# Predictions of a model fitted to DFT (not first-principles results)

formula; symmetry; system; theory; remark; result
InAlSb (In fraction 0.0625)/In0.3125Ga0.6875As0.25Sb0.75 heterostructure on a (001) In0.0625Al0.9375Sb substrate; -; -; ML-HSE06 + spin-orbit coupling; this method failed a lab check; hole barrier from the first layer into the second -0.37 eV
amorphous silicon-tellurium-selenium (13 at.% Si, 7 at.% Te and 80 at.% Se); -; -; ML-r2SCAN+D3; a learned potential made the glass; formation energy -0.10 eV/atom
hexagonal CdBr2(0001) [4H polytype] covered by tetragonal W5Si3(100); -; -; ML-r2SCAN+rVV10 with HSE06 band edges; this method failed a lab check; electron barrier 0.18 eV
GaAsSb (Sb fraction 0.5)/InAlAs (In fraction 0.5625) heterostructure on a (110) Al0.125Ga0.875As substrate; -; -; ML-HSE06 + spin-orbit coupling; this method failed a lab check; electron barrier from the first layer into the second -0.09 eV
orthorhombic Ti7O11N2; Cmcm; (131) face; ML-r²SCAN; -; surface energy 0.93 J/m2
monoclinic ordered Ga0.125In0.875Sb; Cm; -; ML-r²SCAN; -; mean linear thermal expansion at 300 K 6.2 ppm/K
trigonal Ba3(SH)4S; P-3m1; -; ML-DD-r2SCANH with spin-orbit coupling; -; predicted band gap 4.94 eV
trigonal YHf2P3; P-3m1; (10-12) face; ML-r²SCAN; -; work function 3.38 eV